| Compound | Symmetry | System | Method | Remark | Result |
|---|---|---|---|---|---|
| C<sub>2</sub>H<sub>10</sub>Cl<sub>2</sub>N<sub>2</sub> | P2<sub>1</sub>/c | - | ML-r2SCAN+rVV10 | - | predicted energy gap 6.00 eV |
| Sc | P6<sub>3</sub>/mmc | dilute solid solution of selenium | ML-r²SCAN | - | enthalpy of dissolution of the solute from its elemental form -2.01 eV |
| MgPo2 | Pnnm | (010) surface, from the bulk band edges | ML-HSE | - | ionization energy 4.95 eV |
| Sn<sub>2</sub>FeMg<sub>2</sub>Ho<sub>3</sub>O<sub>12</sub> | R3 | - | ML-r2SCAN+U | - | hole effective mass m<sub>h</sub>* 7.4 m_0 |
| monolayer MoS2 on Cu3Au(111) | - | - | ML-r2SCAN+rVV10 | - | energy per unit area to separate the interface into unrelaxed slabs 0.84 J m-2 |
| Pd2Mg3 | I4/mmm | (101) surface | ML-r²SCAN | - | γ<sub>surf</sub> 1.27 J m-2 |
| Sr2CuAg6Bi5 | P-6 | (10-10) surface | ML-r2SCAN+rVV10 | - | γ<sub>surf</sub> 0.65 J m-2 |
| cubic iron monosilicide (110) with a tetragonal TaMoN (001) overlayer, lattice match 3 | - | - | ML-r2SCAN+rVV10 | this method failed a lab check | work of interfacial separation 2.30 J m-2 |
| glassy Si-Ti-O-N (cation ratio Si:Ti = 88:12, N/(N+O) = 0.28) | - | - | ML-r²SCAN | a learned potential made the glass | energy of formation (E<sub>form</sub>) -2.32 eV atom⁻¹ |
| Hg<sub>0.6875</sub>Zn<sub>0.1875</sub>Cd<sub>0.125</sub>S<sub>0.0625</sub>Te<sub>0.9375</sub>/zinc selenide on a (001) Hg<sub>0.625</sub>Mg<sub>0.375</sub>Te substrate | - | - | ML-HSE06 + SOC | this method failed a lab check | valence band offset E<sub>v</sub>(first layer) − E<sub>v</sub>(second layer) 0.45 eV |
| AlBiPd<sub>4</sub> | P4/mmm | - | ML-r²SCAN | - | rigidity modulus 36.3 GPa |
| aluminum nitride (0001) with a Nb<sub>3</sub>Pt overlayer | - | - | ML-r2SCAN with HSE06 band edges | this method failed a lab check | φ<sub>Bn</sub> 2.67 eV |
| 1T-TaS<sub>2</sub>/ML tin monoxide junction | - | - | ML-r2SCAN+rVV10 with HSE06 band edges | this method failed a lab check | φ<sub>Bn</sub> 2.81 eV |
| Nb<sub>2</sub>CS<sub>2</sub>/ML hafnium diselenide junction | - | - | ML-r2SCAN+rVV10 | - | energy per unit area to separate the interface into unrelaxed slabs 0.28 J m-2 |
| silver (111) on a wurtzite-type aluminum nitride (11−20) substrate | - | - | ML-r2SCAN+rVV10 with HSE06 band edges | - | φ<sub>Bn</sub> 3.01 eV |
| Hf3RhC | Cmcm | - | ML-r²SCAN | - | predicted energy gap 0.00 eV |